* interface of β-(Al0.375Ga0.625)2O3 with β-Lu2O3, (−201) orientation, at the in-plane lattice constant of β-Al0.5Ga1.5O3: an ML model of a dielectric-dependent hybrid + SOC (remark: this method failed a lab check) conduction band lineup (β-Lu2O3 measured from β-Al0.75Ga1.25O3) 1.12 eV
* amorphous N44Hf56 at 2.884 g/cm³: ML-r2SCAN+rVV10 (remark: a learned potential made the glass) elastic modulus (E) 256 GPa
* tetragonal In2Co4Pd3 [#140]: ML-DFT-r2SCAN average linear thermal expansivity at T = 300 K 14.9 10⁻⁶/K
* TaIrPd [C2/m]: ML-DFT-r2SCAN Drude plasma frequency 4.05 eV
* monoclinic BO2 [#13]: ML-DFT-r2SCAN modulus of rigidity (G) 14.5 GPa
* orthorhombic MnVAs3O11 [#58]: ML-r2SCAN+U (remark: without LO-TO splitting) top zone-centre optical mode 998 cm^-1
* triclinic Ti6Ni5Cu [#2], (001) facet: ML-DFT-r2SCAN surface energy γ 2.01 J/m2
* rhombohedral GeTe (11-20)/RbLuSe2 (10-14) heterojunction: ML-r2SCAN+rVV10 with HSE06 band edges valence band lineup (GeTe measured from RbLuSe2) 0.93 eV
* tetragonal CaMoTeO6 [#113], (201) facet: ML-DFT-r2SCAN ionization potential (IP) 7.11 eV
* tetragonal NaMnP [#129], Na monovacancy (V_Na): ML-r2SCAN+rVV10 with HSE06 band edges (remark: further charges may be stable) trap level E_t − E_v (0/+1) 0.01 eV
* cubic NaLaRuH6 [#216]: ML-DFT-r2SCAN (remark: without LO-TO splitting) top zone-centre optical mode 1824 cm^-1
* Ac5AmN6 [C2/m]: ML-DFT-HSE06 estimated band-gap energy 0.14 eV
* Sn2SeS [P21/m]: ML-HSE06, on the structure from r2SCAN+rVV10 ε_∞ (HSE06) 13.1
* monolayer Bi2Se3 on TiS2: ML-r2SCAN+rVV10 with HSE06 band edges (remark: this method failed a lab check) Schottky barrier Φ_n 0.35 eV
* Zn2SiO4-IV, O interstitial (O_i): ML-r2SCAN with HSE06 band edges (remark: further charges may be stable) trap level E_t − E_v (-1/0) 2.87 eV
* monoclinic YRhPdSn [#8]: ML-DFT-r2SCAN incompressibility 122 GPa
* orthorhombic SrNiSnO4 [#74]: ML-r2SCAN+U hole effective mass m_p* 2.02 m₀
* orthorhombic CsTa2Ir3 [#25]: ML-DFT-r2SCAN modulus of rigidity (G) 33.3 GPa
* monoclinic Ca4SiB3SeN6 [#14], (100) facet: ML-DFT-r2SCAN ionization potential (IP) 3.57 eV
* monoclinic Al7BN8 [#8], Se in an interstitial position (Se_i): an ML model of the study of a defect (r2SCAN, against HSE06's band edges) (remark: further charges may be stable) defect formation energy E_f (E_F at midgap, most favorable chemical potentials) 5.45 eV
* ZnBiB4Sb4 [Cm]: ML-r2SCAN+rVV10 estimated band-gap energy 0.00 eV
* glassy YHfON (24.3 at.% Y, 13.6 at.% Hf, 59 at.% O and 3.1 at.% N): ML-DFT-r2SCAN (remark: a learned potential made the glass) static dielectric constant ε_0 19.4
* rhombohedral Y5C3P [#146]: ML-r2SCAN, quasi-harmonic to first order average linear CTE at 300 K (r2SCAN) 7.8 10⁻⁶/K
* RhNi–a-Al2O3 interface: ML-DFT-r2SCAN (remark: a learned potential made the glass; this method failed a lab check) metal gate effective work function 4.62 eV